Rough figures, taken from calculations and perturbed at random

At the approximate HSE06 level, a complex of a Pt atom occupying a Si site and a F_i interstitial in silicon shows a thermodynamic +1/0 level above the valence band of 0.31 eV.
According to approximate HSE06, the nearest-neighbour pair of Mg substituting for Si and Mg on the Si sublattice in α-quartz SiO2 (remark: Mg_Si–Mg_Si(-3) may not be converged; Mg_Si–Mg_Si can rearrange into a lower defect) has a binding energy of the pair in charge state -3 of -0.96 eV.